Estimates, from a fitted model

# ML-estimated bulk modulus [GPa]; ML-estimated temperature of fusion [K]; ML-estimated thermal conductivity κ [W/(cm K)]; ML-estimated Debye temperature [kelvins]
BaF23K3Lu6: 69 1306 0.0201 310
AlGa: 67 494 0.95 320
Fe4RbSb12: 83 1080 0.0186 280
Hg2Mo3N: 184 1335 0.084 270
Ca0.92Ni4Sb4.43Sn7.57 (Im-3): 84 1010 0.162 260
B7Co2: 247 1756 0.259 890
Au5Ni4: 172 1236 0.56 230
In0.539V3Te1.64S2.36 (P63/m): 66 1428 0.0180 280
FNOs: 188 1399 0.164 370
CdNiO3: 165 1300 0.053 380
Rb2OsCl6: 15.3 752 0.0081 140
O9Si3SrZr: 117 1899 0.0252 560
W0.8Se2Mo0.2: 49.2 1564 0.242 240
Fe4LaO8Rb: 102 1706 0.0313 390
MgO0.5Te0.5: 64 1638 0.0371 300
Ba3Nb0.9Sb0.1MoO8.5: 68 1695 0.0117 320
MnAsPt: 111 1189 0.076 200
P7Re3: 212 1933 0.176 560
Al3Sb3.88Te3.12: 35.6 1075 0.0211 220
CaYbNiH4: 58 1077 0.0285 390
Nb2O9Sr4: 98 2170 0.0229 410
Al2.01SiO4.8F1.2H0.43 (Pnma): 158 1605 0.069 820
PSi2: 56 1413 0.331 500
MnO4Si: 82 1456 0.085 600
Bi6O17Te4: 50.0 1129 0.0130 240
Fe2Si3 (P63/mmc): 176 1531 0.097 690
Ti4B2S0.56O10.44: 145 1612 0.0363 580
NO2Y: 97 1455 0.0417 410
S7Zn3: 67 993 0.0224 340
NiOs9Sn21: 137 1472 0.059 280
Ga0.1078In0.4312Te4Ti3: 55 1471 0.0108 230
Cs2H24K6MnO36W6: 28.4 727 0.0108 260